Approximate values from a learned model for known or invented materials (not first-principles results)

Formula & Symmetry & Functional & Interband ε2 (0.75 eV) \\
\hline
HfPdIrIn & F4̄3m & ML-r2SCAN & 49.3 \\
Ba2Ga3Ni6Ru6Rh3 & P4/mmm & ML-r2SCAN & 57 \\
Mg₁₁In₂CoAu & P3̄m1 & ML-r2SCAN & 56 \\
Sc₂Ti₃CrSi₃C₃ & R3̄m & ML-r2SCAN & 32.0 \\
MgBe₁₂Co₂Cu₆ & Cm & ML-r2SCAN & 54 \\
TiNi₉Sn₂ & P4/mmm & ML-r2SCAN & 64 \\
VSi & Cmmm & ML-r2SCAN & 39.7 \\
ScTi3Sb2 & I4mm & ML-r2SCAN & 37.3 \\
Y2Ni3AlGe4 & P-4m2 & ML-r2SCAN & 29.9 \\
NbVW₄B₂ & P4̄m2 & ML-r2SCAN & 53 \\
RhPt₃Si₄ & Pm & ML-r2SCAN & 13.2 \\
Zn₂Ni₂In & Cmmm & ML-r2SCAN & 30.6 \\
Ba₂In₂Pd₂P & I4mm & ML-r2SCAN+rVV10 & 25.7 \\
Co18Cu2NiPt3 & Fm-3m & ML-r2SCAN & 60 \\
Ni4Zn3Si & I4/mmm & ML-r2SCAN & 18.9 \\
Ca₆Au₂Sn₇ & C2/m & ML-r2SCAN & 22.8 \\
Sc₃As & R3̄c & ML-r2SCAN & 32.1 \\
Pt4Rh3Zn & P4/mmm & ML-r2SCAN & 97 \\
BaPdAu₆ & P6̄m2 & ML-r2SCAN & 36.1 \\
Y2Cu2In & Cmmm & ML-r2SCAN & 40.9 \\
Nb₈Al₆Ge₃Pd₁₆ & P6̄m2 & ML-r2SCAN & 46.6 \\
YSnAl₂ & P4mm & ML-r2SCAN & 34.4 \\
Sr₂Ni₅SnAsP₂ & Pnma & ML-r2SCAN+rVV10 & 35.6 \\
Y12Al4Ga2Cu2Pt3Au & Pmmn & ML-r2SCAN & 41.1 \\
SrNi₂Ru & Pmn2₁ & ML-r2SCAN & 44.0 \\
La3PtAl3Rh2 & P-62m & ML-r2SCAN & 44.6 \\
NiPd₂Bi₄ & C2/m & ML-r2SCAN & 71 \\
Mn₄V₃In₃SnN & P6₃/mmc & ML-r2SCAN & 38.9 \\
Ba2Pt2Mg & P6/m & ML-r2SCAN & 31.0 \\
CaMg₇ & P6̄m2 & ML-r2SCAN & 87 \\
Ba3Pd8Bi & R3m & ML-r2SCAN & 31.0 \\
Y2Nb3Si4 & P21/c & ML-r2SCAN & 36.3 \\